Estimates, from a fitted model

# ML-estimated atomic volume Ω [Å^3]
As<sub>2</sub>H<sub>6</sub>C<sub>3</sub>OF<sub>14</sub> is 11.69
La<sub>6</sub>SbMo<sub>4</sub>O<sub>23</sub> is 14.30
CsPH<sub>3</sub>C<sub>2</sub>Br<sub>3</sub>O<sub>4</sub> (space group P2<sub>1</sub>/c) is 18.81
BaK<sub>3</sub>Cl<sub>6</sub> (space group Fm-3m) is 32.2
SnMnS (space group P4/nmm) is 21.1
ordered Na<sub>0.5</sub>K<sub>1.5</sub>O is 19.40
CoCeN is 14.36
H<sub>6</sub>P<sub>3</sub>C<sub>3</sub>Cl<sub>3</sub>O<sub>2</sub>F<sub>4</sub> is 14.65
ErSi<sub>2</sub>Ni<sub>0.24</sub>Rh<sub>2.76</sub> (space group C2/m) is 15.27
TiLiAgF<sub>6</sub> is 12.50
CoBaSi (space group P6<sub>3</sub>/mmc) is 25.2
KLiSe<sub>0.01</sub>S<sub>0.99</sub>O<sub>4</sub> is 14.14
ErLiS<sub>2</sub> is 20.3
Pd<sub>2</sub>Zr<sub>2</sub>La<sub>3</sub> is 26.5
FeHoC<sub>2</sub> is 12.03
NaAgCO3 (space group Ibca) is 12.45
Sn<sub>2</sub>Al<sub>3</sub>PrO<sub>8</sub> is 14.81
RbRuC4O4 is 18.66
MnTi<sub>4</sub>H<sub>18</sub>Se<sub>4</sub>N<sub>4</sub>O<sub>12</sub> is 10.87
SrCd1.8H16Hg0.2Br6O8 is 13.88
LiHo<sub>1.17</sub>Y<sub>1.83</sub>Ge<sub>2</sub>O<sub>8</sub>F<sub>2</sub> is 12.51
Ca<sub>2</sub>F<sub>7</sub>Cl is 14.77
Al<sub>5</sub>CoTbS<sub>10</sub> is 19.87
HfN<sub>0.98</sub>Se<sub>0.02</sub>Cl<sub>0.7</sub> is 16.49